Surrogate-model predictions

carbon (space group Fd-3m), Cl_{i}-B_{C} complex by ML-predicted HSE06 hybrid DFT => association energy for B_{C}^- + Cl_{i}^0 ⇌ (B_{C}–Cl_{i})^- (energy cost of separating the pair) 0.6 eV
zinc blende gallium arsenide, Ti_{Ga}-Se_{As} complex by ML-estimated HSE06 hybrid DFT => association energy for E_F at the VBM (energy cost of separating the pair) -0.37 eV
bixbyite In2O3 (space group Ia-3), B on In's site next to Hf on In's site by ML-predicted HSE06 hybrid DFT => association energy for B_{In}^+ + Hf_{In}^+ ⇌ (B_{In}–Hf_{In})^2+ (energy cost of separating the pair) -0.04 eV
ferroelectric orthorhombic hafnium oxide, W_{Hf}-Sr_{Hf} complex by ML-estimated HSE06 hybrid DFT => association energy for Sr_{Hf}^2- + W_{Hf}^3- ⇌ (Sr_{Hf}–W_{Hf})^5- (energy cost of separating the pair) -0.62 eV